compound  symmetry  case  theory  remark  result
hexagonal BeTe  No. 186  substitutional F on the Te site, under the most favorable growth conditions for the defect  ML-r²SCAN with HSE06 band edges  further charges may be stable  ΔH_f (E_F = E_VBM + E_g/2) 3.0 eV
Sc4CoAg2Pd  R-3m  -  ML-r²SCAN  -  enthalpy of formation -0.4 eV per atom